ML-r²SCAN predicts that ZnHfWO6 (R3) (remark: without LO-TO splitting) has a top optical phonon of 890 cm⁻¹.